At the ML-hybrid DFT (HSE06) level, C14H30TiN8O2S2 (space group P-1, triclinic) shows an estimated bandgap of 3.3 eV.

At the ML-r2SCAN+rVV10 with HSE06 band edges level, a hexagonal WC(11-20)/hexagonal SrP(10-10) stack (remark: this method failed a lab check) shows a Schottky barrier Φ_n of 0.3 eV.

According to an ML model of a dielectric-dependent hybrid+SOC, the CaZrxSn1−xO3 (x = 0.75)/SrZrxHf1−xO3 (x = 0.5) heterojunction, pseudomorphic on KTa0.25Nb0.75O3(001) (remark: this method failed a lab check) has a conduction band offset of the second layer with respect to the first layer of -0.3 eV.

At the ML-r2SCAN+U level, SrMnF4 (space group I41/amd) shows a hole mass of 13 m0.

At the ML-hybrid DFT (HSE06) level, Rb3Li3Al4O9 (space group P21/m, monoclinic) shows an electronic part of the relative permittivity (ε_el) of 2.6.

According to ML-r2SCAN+rVV10, B14Se5 (space group R32) has an estimated bandgap of 2.6 eV.

At the ML-r2SCAN+rVV10 level, amorphous S9Sb76Si9Te6 (remark: a learned potential made the glass) shows a density of 5.6 g/cm³.

At the ML model of the study of adsorption in HSE06 (starting from r2SCAN+rVV10's structures) level, ScZnGa2 (10-10) (space group P-3m1, trigonal) shows a HSE06 adsorption energy of CO of -1.1 eV.

According to ML-BEEF-vdW, on RPBE's structures, the (102) surface of Mg9Cu4 (space group I4/mmm) has an energy of adsorption E_ad of oxygen at the BEEF-vdW level of -1.9 eV.

At the ML-DFT (r2SCAN) level, the crystalline Zr/HfSiO4 interface, interfacial oxygen 7 nm⁻² (remark: a learned potential made the glass) shows an unrelaxed W_sep of 1.9 J/m^2.

At the ML-r2SCAN+rVV10 level, amorphous As55Se31Te14 (remark: a learned potential made the glass) shows a modulus of elasticity of 18 GPa.

According to ML-HSE06+SOC, the AlxGa1−xSb (x = 0.25)/AlAs1−xSbx (x = 0.75) heterojunction, pseudomorphic on InAs0.75P0.25(110) (remark: this method failed a lab check) has a valence band offset of the first layer with respect to the second layer of 0.5 eV.

According to ML-r2SCAN+rVV10 with HSE06 band edges, the orthorhombic perovskite BaTiO3(100)/cubic ZnTe(110) heterojunction has a valence band offset of the film with respect to the substrate of -2.5 eV.

At the ML-RPBE level, TaNbNiP (201) (space group P21/m, monoclinic) shows an E_ad of N using RPBE of -1.5 eV.

According to ML-HSE06+SOC, CdSe/InAs0.5P0.5 on GaSb(001) (remark: this method failed a lab check) has a conduction band offset of the second layer with respect to the first layer of -0.1 eV.

According to ML-r2SCAN+rVV10 with HSE06 band edges, the Ta(110)/BaO-terminated BaTiO3(001) interface has a Schottky barrier Φ_n of -0.1 eV.

At the ML-DFT (r2SCAN) level, Sr4YNb2BiO12 (space group R32, rhombohedral) shows a K_0 of 126 GPa.

According to an ML model of a learned potential, amorphous Ge6Sb18Se69Sn7 has a density of 4.8 g/cm³.

At the ML-HSE06+SOC level, the InxGa1−xAs (x = 0.5)/AlAs heterojunction, pseudomorphic on GaAs(110) (remark: this method failed a lab check) shows a valence band offset of the first layer with respect to the second layer of 0.8 eV.

According to ML-hybrid DFT (HSE06), ZnAl2Te2O2 (space group P1, triclinic) has an electronic part of the relative permittivity (ε_el) of 5.5.

According to ML-DFT (PBEsol), Sb8Pd3As4 (space group Fm-3m, cubic) has a shear modulus G of 33 GPa.

At the ML-DFT (r2SCAN) level, Cu4Ga3Ge (space group R3, rhombohedral) shows a shear modulus G of 38 GPa.

According to ML-r2SCAN+rVV10 with HSE06 band edges, the rhombohedral Al2O3(0001)/rhombohedral Ba3As2O8(01-15) heterojunction has a valence band offset of the film with respect to the substrate of 0.2 eV.

At the ML-DFT (r2SCAN) level, the (116) surface of ScNi2 (space group I41/amd) shows a work function of 3.9 eV.